Estimates, from a fitted model

For each compound: ML-estimated atomic volume [Å³]; ML-estimated enthalpy of formation [eV/atom]; ML-estimated Young's modulus [GPa]
Li₃ZrH₂SO₅F₅ is 11.0 -2.55 51
TeB₄O₇ is 12.3 -2.22 69
SnSiSe₃ is 26 -0.50 32.7
PrB₆Mo₁₂ is 13.1 -0.28 323
BaSrZrPF13 is 14.7 -3.73 44.4
HfMg is 22 -0.01 92
Zr2NiH5 is 8.4 -0.51 153
BaCSeNCl is 24 -1.20 27.7
NdInPt₂ is 21 -0.89 108
Pt₁₃Au₄₁ is 16.3 0.01 96
Co₃H₂Gd is 10.8 -0.30 167
CrCl5 is 26 -0.78 13.2
K4CoSeO6 is 17.4 -1.64 39.4
CsSb₂S₈P is 27 -0.46 23.1
rubidium hexafluorostannate is 16.9 -2.97 31.1
Ba₂AsI is 41 -1.68 36.7